Surrogate-model predictions

crystal; functional; remark; work of separation W_sep [J/m^2]
Pt(111)/Si-terminated V₃Si(111) interface; ML-r²SCAN+rVV10; this method has passed no lab check, and failed one on pairs that react; 4.97
Fm-3m SrCl2(111) on P3121 GeO2(10-10); ML-r²SCAN+rVV10; -; 1.1
tetragonal Ba₂Nb₅O₉(001) on a cubic Mo₃Ga(110) substrate; ML-r²SCAN+rVV10; -; 2.46
trigonal Ti₃O(101̄1) on a bcc Nb(110) substrate; ML-r²SCAN+rVV10; -; 3.82
F-43m CdTe(111)A on Fm-3m Be2C(111); ML-r²SCAN+rVV10; -; 0.4
Fm-3m Co2MnGa(100) on P63mc MoN(10-10); ML-r²SCAN+rVV10; -; 4.31
cubic Mg₂Sn(111) on a cubic ZnSe(110) substrate; ML-r²SCAN+rVV10; -; 0.59
orthorhombic HfTe₅(010) on a cubic Ir(111) substrate; ML-r²SCAN+rVV10; -; 1.27